According to ML-r2SCAN+rVV10, P-3m1 Pr2O3(0001) on Fm-3m Pt(100), fit 2 (remark: this method failed a lab check) has a work of separation of 1.77 J/m².
At the ML-r2SCAN+rVV10 with HSE06 band edges level, monolayer ZrS2 on Cu(110) (remark: this method failed a lab check) shows an electron barrier of 0.35 eV.
According to ML-r2SCAN, Li8GeW3N2O8 (P-1) has a static permittivity of 16.9.
At the ML-BEEF-vdW, on RPBE's structures level, the (01-12) surface plane of Nd2NiGeO6 (R-3, rhombohedral) shows an adsorption energy of CO by BEEF-vdW of -0.64 eV.